Estimates, from a fitted model

Columns: ML-estimated room-temperature thermal conductivity [W/(cm K)]; ML-estimated shear modulus [GPa]; ML-estimated bulk modulus [GPa]; ML-estimated Debye temperature θ_D [K]; ML-estimated volume per atom [Å³/atom]
GaAs0.96Sb0.04, 0.199 45.6 72 340 22.9
EuMn2Bi2, 0.0336 21.5 35.3 174 29.4
AsNiMn, 0.077 45.7 99 295 13.81
K2Ti2BiAs2, 0.0161 17.9 33.5 185 26.7
Sc1.12Sn0.98As0.135Sb0.765, 0.141 38.0 69 275 23.5
LiLa0.9Al0.1F4, 0.0324 30.5 74 373 12.56
SnCl4 (tin chloride), 0.0125 4.60 8.1 135 31.7
Pb0.71Sn0.29S (lead tin sulfide), 0.0069 26.1 44.0 203 25.6
Cd0.97Ni0.03S (cadmium nickel sulfide), 0.078 17.3 61 214 24.6
AgSn3As2 (silver tin arsenide) (No. 62), 0.107 24.2 60 206 24.3
Nd3AlNiO7, 0.0217 69 155 435 12.81
CoTaTe3 (cobalt tantalum telluride), 0.0181 21.1 36.9 181 24.6
Sm2ZnS4 (samarium zinc sulfide), 0.0188 29.2 66 276 23.5
Zr0.9Y0.1O1.926 (zirconium yttrium oxide), 0.0293 83 183 550 11.64
MgLiCu intermetallic, 0.86 19.3 42.9 316 16.43
NbAsO5, 0.058 49.7 58 444 12.92